Surrogate-model predictions

A hafnium divacancy (V_Hf–V_Hf) in o-hafnium(IV) oxide (space group Pca2₁) was studied in ML-HSE06, where its E_bind for V_Hf⁻¹ + V_Hf⁻¹ -> (V_Hf–V_Hf)⁻² (energy released on pairing) equals 1.39 eV.